Surrogate-model predictions

Within estimated HSE06, Sb on Al's site next to interstitial Li in theta-Al2O3 is found to have a binding energy (positive if they attract) (Sb_Al(0) + Li_i(+1) → Sb_Al–Li_i(+1)) of 0.28 eV.

Interstitial Cl and N occupying one O site side by side in β-Ga2O3 was studied in ML-HSE06, where its binding energy (positive if they attract) (Fermi level at the host's own trapped hole's level) equals -1.18 eV.

Within ML-predicted HSE06, the nearest-neighbour configuration of a single Cr interstitial and one H atom in an interstitial position in h-BN in P63/mmc is found to have a reaction energy gain for Cr_i(+2) + H_i(+1) → Cr_i–H_i(+3) of -1.68 eV.

Interstitial F next to a H_i interstitial in silicon was studied in ML-estimated HSE06, where its association energy for F_i(+1) + H_i(-1) → F_i–H_i(0) equals 1.57 eV.

Within ML-estimated HSE06, one Li atom in place of a host Hf atom adjacent to an interstitial Be atom in m-HfO2 is found to have a binding energy (positive if they attract) (Li_Hf(-3) + Be_i(0) → Li_Hf–Be_i(-3)) of 0.87 eV.

Ag at a site normally held by Zn with the F_S substitutional defect as its nearest neighbour in zinc-blende ZnS in F-43m was studied in ML-predicted HSE06, where its binding energy (positive if they attract) (Fermi level at the conduction band's bottom) equals 0.29 eV.

Within surrogate HSE06, a complex of Cu on the Zn site and Ni in place of one Zn atom in wurtzite ZnO in P63mc is found to have a binding energy evaluated at the valence band's top of -0.1 eV.

Ba on the In site paired with Sn at an In site in crystalline InGaZnO4, with Ga and Zn ordered in rows was studied in ML-HSE06, where its binding energy (positive if they attract) (Fermi level at the conduction band's bottom) equals 0.43 eV.

Within estimated HSE06, Re on Si's site next to interstitial O in beta-Si3N4 is found to have a binding energy for Re_Si(+1) + O_i(0) → Re_Si–O_i(+1) of 0.78 eV.

Interstitial Cr as a nearest neighbour of Al occupying one Ge site in quartz-type GeO2 was studied in ML-predicted HSE06, where its fixed-charge binding energy (q = 0) equals 1.22 eV.

P replacing a Zr atom next to a missing O atom in monoclinic ZrO2 in P21/c was studied in ML-predicted HSE06, where its binding energy (positive if they attract) (between neutral defects) equals 1.49 eV.

Nitrogen substituting for silicon beside fluorine in place of one carbon atom in 4H-SiC was studied in ML-estimated HSE06, where its binding energy associated with F_C(+1) + N_Si(0) → F_C–N_Si(+1) equals 2.67 eV.

Within ML-predicted HSE06, As occupying one O site immediately neighbouring Ti occupying one Hf site in HfZrO4 in Pc (an ordered alloy) is found to have a binding energy of the +1 complex of 1 eV.

Zn on Si's site next to a vacancy of Si in sinoite (Si2N2O) was studied in ML-estimated HSE06, where its pair binding energy (Zn_Si(-2) + v_Si(-3) → Zn_Si–v_Si(-5)) equals -1.91 eV.

The V_Al-O_i pair in B3 AlAs was studied in surrogate HSE06, where its binding energy evaluated at the conduction band's bottom equals 0.3 eV.

Within surrogate HSE06, Na on Ga's site next to a vacancy of Ga in wurtzite GaN in P63mc is found to have a binding energy (positive if they attract) (Na_Ga(-1) + v_Ga(0) → Na_Ga–v_Ga(-1)) of 1.72 eV.